Formula & Symmetry & Method & Result \\
\hline
AlTe & R-3m & ML-HSE06 & ε∞ 7.07 \\
La2CoGaO6 & R-3 & ML-r²SCAN+U & ε∞ 5.54 \\
Y2Sc2NiO7 & C2/m & ML-HSE06 & ε∞ 4.12 \\
Sc4Ti3CeO14 & R-3m & ML-r²SCAN & r2SCAN high-frequency relative permittivity 5.95 \\
ScNaCuSiSe4 & I-4 & ML-r²SCAN & r2SCAN high-frequency relative permittivity 6.89 \\
arsenic oxychloride (AsOCl) & Pmmn & ML-HSE06 & ε∞ 3.84 \\
ScAlH3F3 & R-3 & ML-HSE06 & ε∞ 2.77 \\
Sc4GeO8 & C2/m & ML-r²SCAN & r2SCAN high-frequency relative permittivity 4.03 \\